Within ML-r2SCAN on a learned potential's paths, V<sub>Sr</sub> migration in triclinic SrBaSi (space group P-1) (ion charge: 3, path: the easiest) is found to have a migration barrier of 0.67 eV.

Within ML-HSE06 on a learned potential's paths, V<sub>Sb</sub> migration in orthorhombic YSbSe<sub>3</sub> (space group Pnma) (ion charge: 2, path: the easiest) is found to have a migration barrier of 1.03 eV.

Within ML-r2SCAN+rVV10 on a learned potential's paths, V<sub>B</sub> migration in cubic boron antimonide (ion charge: 3, path: the easiest) is found to have a migration barrier of 2.98 eV.

Within ML-HSE06 on a learned potential's paths, V<sub>Ba</sub> migration in triclinic ZrBaGeO<sub>5</sub> (space group P-1) (ion charge: 2, path: the easiest) is found to have a migration barrier of 2.05 eV.

F migration by the vacancy mechanism in Cu2NbO4F (space group P4332) (charge: -1, path: the easiest) was studied in ML-r2SCAN+U on a learned potential's paths, where its migration barrier equals 0.70 eV.

Within ML-r2SCAN+rVV10 on a learned potential's paths, V<sub>S</sub> migration in trigonal GaTiS<sub>4</sub> (space group P-3m1) (ion charge: -2, path: the easiest) is found to have a migration barrier of 0.91 eV.

Co migration by the vacancy mechanism in HfTiCo4O8 (space group Pnma) (charge: 2, path: the easiest) was studied in ML-r2SCAN+U on a learned potential's paths, where its migration barrier equals 0.84 eV.

Within ML-HSE06 on a learned potential's paths, Ga interstitial migration in monoclinic GaZn<sub>3</sub>N<sub>3</sub> (space group Cm) (ion charge: 1, path: the easiest) is found to have a migration barrier of 0.74 eV.